Surrogate-model predictions

| formula | theory | remark | interfacial work of separation [J/m^2] |
|---|---|---|---|
| Fm-3m HoS(100) on I4/mcm Ta2Si(211) | surrogate r2SCAN+rVV10 | - | 1.99 |
| Pm-3n V3Si(110) on C2/m Nb2Se(001) | surrogate r2SCAN+rVV10 | - | 2.93 |
| ErSb (100) (Fm-3m)/Ti2C (100) (Fd-3m) interface | surrogate r2SCAN+rVV10 | - | 2.25 |
| Co2MnSi (110) (Fm-3m)/BaTe3 (001) (P-42_1m) interface | surrogate r2SCAN+rVV10 | this method failed a lab check: work of separation | 1.55 |
| Fe2O3 (10-11) (R-3c)/CdAs2O6 (10-12) (P-31m) interface | surrogate r2SCAN+rVV10 | - | 0.85 |
| Pm-3m PdCu3(100) on Pcca BiGaO3(001) | surrogate r2SCAN+rVV10 | this method failed a lab check: work of separation | 1.19 |
| RbYS2 (10-14) (R-3m)/CsO (011) (Immm) interface | surrogate r2SCAN+rVV10 | - | 0.23 |
| Hf3Si2 (110) (P4/mbm)/AlN (11-20) (P6_3mc) interface | surrogate r2SCAN+rVV10 | this method failed a lab check: work of separation | 2.65 |
| P4/mcc TaTe4(100) on Pm-3m LaMg(111) | surrogate r2SCAN+rVV10 | - | 3.03 |
| Ti2O (01-11) (P-3m1)/Ba3As2O8 (0001) (R-3m) interface | surrogate r2SCAN+rVV10 | this method failed a lab check: work of separation | 0.65 |
| AuZn (110) (Pm-3m)/Nb2AlC (10-10) (P6_3/mmc) interface | surrogate r2SCAN+rVV10 | - | 2.32 |
| Ni3Si (100) (Pm-3m)/Ge (111) (Fd-3m) interface | surrogate r2SCAN+rVV10 | this method failed a lab check: work of separation | 3.21 |